Estimated by a model fitted to DFT

Within ML-predicted r2SCAN+rVV10, CoAl₂O₄ (110) deposited on HfGeTe₄ (010) is found to have an interfacial work of separation of 0.6 J m⁻².
Within ML-predicted r2SCAN+rVV10, HfRu (100) deposited on RhSi (100) is found to have an interfacial work of separation of 4.43 J m⁻².
Within ML-predicted r2SCAN+rVV10, Nb₂O₅ (100) deposited on Mg₂PN₃ (100) is found to have an interfacial work of separation of 2.2 J m⁻².
Within ML-predicted r2SCAN+rVV10, Pd₃Sn (100) deposited on Ti₂AlC (0001) is found to have an interfacial work of separation of 4.8 J m⁻².
Within ML-predicted r2SCAN+rVV10, I4/mcm Mo2B(101) on Cmcm Gd3NbO7(100) (remark: this method failed a lab check: work of separation) is found to have an interfacial work of separation of 1.96 J m⁻².
Within ML-predicted r2SCAN+rVV10, TaSe₃ (10-2) deposited on AgCd₂GaS₄ (100) (remark: this method failed a lab check: work of separation) is found to have an interfacial work of separation of 0.32 J m⁻².
MnIr (112) deposited on Cu₂SiS₃ (010) was studied in ML-predicted r2SCAN+rVV10 (remark: this method failed a lab check: work of separation), where its interfacial work of separation equals 2.34 J m⁻².
Within ML-predicted r2SCAN+rVV10, CuSbS₂ (001) deposited on hexagonal ZnS (10-10) is found to have an interfacial work of separation of 0.6 J m⁻².
BaNbO₃ (100) deposited on CsF (100) was studied in ML-predicted r2SCAN+rVV10 (remark: this method failed a lab check: work of separation), where its interfacial work of separation equals 1.69 J m⁻².
Within ML-predicted r2SCAN+rVV10, HoTl (100) deposited on SiB₃ (110) (remark: this method failed a lab check: work of separation) is found to have an interfacial work of separation of 3.44 J m⁻².
YF₃ (010) deposited on monoclinic BiVO₄ (11-1) was studied in ML-predicted r2SCAN+rVV10, where its interfacial work of separation equals 0.32 J m⁻².
Within ML-predicted r2SCAN+rVV10, CoAl(110) on Y2Si2O7(110) (thortveitite structure) (remark: this method failed a lab check: a work of adhesion's change between two substrates) is found to have an interfacial work of separation of 1.03 J m⁻².
Pm-3m TbHg(110) on Pm-3m SrTl(100) was studied in ML-predicted r2SCAN+rVV10, where its interfacial work of separation equals 1.54 J m⁻².
TiRe (110) deposited on LaSn₃ (100) was studied in ML-predicted r2SCAN+rVV10, where its interfacial work of separation equals 3.24 J m⁻².
TaN (10-10) (P-6m2) deposited on MgAg (100) was studied in ML-predicted r2SCAN+rVV10, where its interfacial work of separation equals 2.16 J m⁻².
Within ML-predicted r2SCAN+rVV10, BaPd (010) deposited on B₆As (10-11) (remark: this method failed a lab check: work of separation) is found to have an interfacial work of separation of 1.67 J m⁻².